# Output of a DFT surrogate for possibly hypothetical materials

compound	space group	case	theory	remark	result
Ca₄Nb₂O₉ (calcium niobium oxide)	P2₁/c	point defect Hᵢ	ML-DD-RSH-CAM	further charges may be stable	acceptor level (0/1-) below Ec 0.9 eV
C₂₅H₂₀Cl₄O₈Se₄Si	I4̄	-	ML-r2SCAN+rVV10 shifted to the HSE06 gap	-	ordinary refractive index at 589 nm 1.9
Ba₇As₄O	C2/m	-	ML-r2SCAN+rVV10 shifted to the HSE06 gap	-	estimated onset–gap separation (E_onset − E_gap) 0.17 eV
NaCr₂BiO₈ (sodium chromium bismuth oxide)	C2/m	-	ML-r2SCAN + spin-orbit coupling	-	valence-band spin-splitting strength αv 0.000 eV Å
rhombohedral BaTiO₃(112̄0) covered by orthorhombic LiC(011), fit 2	-	-	ML-r2SCAN+rVV10	-	shortest interfacial contact distance 1.8 Å
Cr2TaAu	P4mm	-	ML-r2SCAN	-	average imaginary part of the interband relative permittivity (800–2500 nm) 33
intermetallic Y₅RhIn₄	P4/mmm	-	ML-r2SCAN	-	tensile modulus 71 GPa
intermetallic Cu₃IrBa₄	I4̄2m	-	ML-r2SCAN	-	unscreened plasma energy of the conduction electrons 2.4 eV
NaHf₂N₃ (sodium hafnium nitride)	I4/mmm	-	ML-HSE06	-	estimated minimum direct band gap 2.2 eV
C₁₄H₂₈N₂O₁₂Sn	P1̄	-	ML-r2SCAN+rVV10	-	elastic modulus c11 28 GPa
intermetallic Ir₂PtMg₄	Cmmm	-	ML-r2SCAN	-	700–1350 nm absorption cross section per volume of a sphere in water in the small-particle limit 5.8 μm²/μm³
Ni2ScP2	P4/mbm	-	ML-r2SCAN	-	Poisson's ratio σ 0.30